Neural-network predictions

Pt2Se6Sn (space group #12)
functional: ML-r2SCAN and r2SCAN+rVV10
low-frequency dielectric constant: 15.8

AgLiTe12Th4Tl6 (space group #194)
functional: ML-r2SCAN and r2SCAN+rVV10
low-frequency dielectric constant: 24.9

CaMg3O4 (space group P3m1)
functional: ML-r2SCANh
low-frequency dielectric constant: 7.5

Li2MgSiNb2U3O18 (space group P1)
functional: ML-r²SCAN
low-frequency dielectric constant: 17.7